Rough figures, taken from calculations and perturbed at random.

With approximate r2SCAN with HSE06 band edges, the n-type SBH for the Pd/AlAs(001) contact (remark: this method failed a lab check: a barrier's change between two contacts on one III–V crystal; this method failed a lab check: a barrier's change between two nitrides or other such compounds on Si or Ge) is 1.2 eV.
In approximate HSE06, the binding energy E_b (positive = bound) for neutral pair from neutral constituents associated with Mg_Zn–Li_Zn in ZnO (remark: a level of Li_Zn(0) may be missing; Li_Zn probably holds its hole too weakly here) is about -0.54 eV.
Here the solute-vacancy binding energy (positive when binding is favorable) for migration of the Ga_Rh–V_Rh pair in Rh is given by approximate r2SCAN as about 0.12 eV.
Property: dopant energy in bulk In0.25Ga0.75As relative to bulk GaAs; system: Te in place of As at the interface of In0.25Ga0.75As on GaAs(001) (1.56×10¹⁴ per cm²); approximate r2SCAN value: -0.09 eV.
For the segregation energy at the most favorable site of a solid solution of gallium in copper at a temperature of 550 K, approximate r2SCAN yields about -0.35 eV.
The short answer is that the approximate r2SCAN+rVV10 with HSE06 band edges valence band offset (MgAl2Se4 relative to Mo0.75W0.25Te2) for Mo0.75W0.25Te2 on MgAl2Se4 (remark: this method failed a lab check: barrier for holes) is -0.58 eV.
When indium substituted for aluminum or gallium at the interface between Al0.25Ga0.75N and the GaN(0001) substrate (2.85×10¹⁴ per cm²) is treated with approximate HSE06, the E_rel (Ga site, GaN interior, main interface site = 0) is 0.03 eV.
Next is magnesium substituted for gallium or indium at the interface between In0.25Ga0.75As and the GaAs(001) substrate (1.56×10¹⁴ per cm²), where approximate r2SCAN puts the segregation energy from bulk GaAs at about -0.22 eV.
Property: ideal work of separation (W_sep); system: LiNbO2(0001) [P63/mmc]/FeP2(001) [Pnnm]; approximate r2SCAN+rVV10 value: 1.08 J m⁻².
Using approximate HSE06, we find that the energy change on moving the impurity from bulk silicon to the interface for the GaP/Si(001) heterojunction with O incorporated interstitially at the interface (1.69×10¹⁴ per cm²) is about -0.19 eV.
The approximate r2SCAN data give the maximum saddle-point energy of jumps in which the solute moves for migration of the As_P–V_P pair in GaP (1- charge state) as 2.2 eV.
Next is O_i–Si_N in β-Si3N4 (remark: Si_N–O_i(+3) can rearrange into a lower defect; the host may rearrange around Si_N–O_i(+3); Si_N–O_i can rearrange into a lower defect), where approximate r2SCAN puts the binding energy E_b (positive = bound) for (Si_N-O_i)^3+ from Si_N^2+ + O_i^+ at 4.40 eV.
For reference, the approximate HSE06 binding energy E_b (positive = bound) for neutral pair from neutral constituents for Ga on Si's site next to Ga on Si's site in zinc-blende SiGe (F-43m, an ordered alloy) is about 0.08 eV.
System: boron substituted for gallium or indium at the interface between In0.5Ga0.5As and the InP(001) substrate (1.43×10¹⁴ per cm²); functional: approximate r2SCAN; site energy w.r.t. the main interface site (substituting for In, 1st InP atomic layer): 0.01 eV.
In approximate HSE06 + spin-orbit coupling, the conduction band offset (Hg0.3125Mg0.6875Te relative to Hg0.625Cd0.375Te) associated with the interface of HgCdTe (Hg content 62.5%) with HgMgTe (Hg content 31.25%), coherently strained to (001)-oriented Hg0.25Cd0.75Te is about 0.88 eV.
The entry for the interface between largely disordered Cd3Ca and a-Al2O3, with 2 interfacial O atoms per nm² (remark: a learned potential made the glass) records the approximate r2SCAN work per unit area to separate the interface without relaxation as about 2.11 J m⁻².
Within approximate r2SCAN, the maximum saddle-point energy of jumps in which the solute moves for migration of the N_O–V_O pair in rhombohedral LaAlO3 (R-3c, 1+ charge state) comes to 1.50 eV.
